A fitted model's guesses.

## Bi₁₅P₂S₃₁ (space group #160)
ML-HSE06+D3 results
predicted band gap: 0.10 eV

## MoSi₂O₇ (space group #30)
ML-HSE06 results
predicted band gap: 4.55 eV

## Sr11GeO12 (space group P-3m1)
ML-HSE06 results
predicted band gap: 3.28 eV

## KBi₂O₂(BO₃) (space group #55)
ML-HSE06 results
predicted band gap: 3.53 eV

## potassium sodium uranium sulfide K₃NaU₂S₆ (space group #12)
ML-HSE06 results
predicted band gap: 2.41 eV

## barium sulfide Ba₂S₃ (space group #15)
ML-GW (G0W0@HSE06) results
predicted band gap: 3.73 eV

## Zn₃(BO₃)(PO₄) (space group #174)
ML-HSE06 results
predicted band gap: 5.02 eV

## RbU(BO3)2 (space group R-3)
ML-HSE06 results
predicted band gap: 3.97 eV